Estimates, from a fitted model

Datasheet — FePZn
ML-estimated coefficient of thermal conductivity ........ 3.70 W/(m K)